To the reader: each result here is what a machine-learned model estimates the named functional would give, not a calculation or measurement. Some random noise has been added.

Surrogate DFT-HSE06 puts the binding energy (neutral pair from neutral constituents, isolated defects minus complex) for the H-Cd pair (H_i–Cd_Ga) in GaP at about 2.30 eV.
The surrogate DFT-r2SCAN value of the segregation energy for the Zr interstitial at the interface between PdGa and Si(110) (remark: an idealized interface) is -2.24 eV.
For As on O's site next to interstitial N in β-Ga2O3 (C2/m), the surrogate DFT-HSE06 binding energy (neutral defects, positive if bound) is 1.3 eV.
Method: surrogate DFT-r2SCAN; property: relaxed separation energy per unit area; structure: the interface between Pd(001) and C-ended WC(0001) containing 9.1 atoms of S per square nanometre (remark: not checked against measurements); value: 1.8 J m⁻².
The E_bind (neutral pair from neutral constituents, positive if bound) for a Pd–W defect pair (Pd_Si–W_Si) in zincblende Si0.5Ge0.5 (No. 216, ordered alloy phase), according to surrogate DFT-HSE06, is 0.6 eV.
Q: What is the surrogate DFT-HSE06 binding energy (positive means attraction) for neutral pair from neutral constituents for N_i–As_Se in ZnSe (zinc(II) selenide)? A: 1.9 eV.
Turning to an overlayer of Pt(111) on Li$_2$O(111) with B impurities at 1.3e15 cm⁻² at the buried interface (remark: not checked against measurements), the surrogate DFT-r2SCAN relaxed film-substrate work of separation amounts to 1.2 J m⁻².
With exchange and correlation described by surrogate DFT-r2SCAN, the energy of segregation (dopant at the optimal interface site minus dopant in the semiconductor) for interstitial Cr located at the Si(111)/RhSn$_2$ boundary (remark: an idealized interface) is about -1.2 eV.
Density functional theory with surrogate DFT-HSE06 puts the association energy (neutral pair from neutral constituents, energy cost of separating the pair) for a nearest-neighbor Al_Si–Te_Si pair in diamond cubic silicon (Fd-3m) at about 2.1 eV.
Surrogate DFT-r2SCAN | the Bi_Si substitutional defect at the boundary between Si(001) and a film of TaYO$_4$ (remark: an idealized interface; a learned potential made the glass) | segregation energy (dopant energy at the best interface site minus that inside the semiconductor) | about -0.9 eV
